Surrogate-model predictions

Formula	Theory	Work of separation [J/m²]
V2Se9 (110)/LiCl (100)	ML-r2SCAN+rVV10	0.22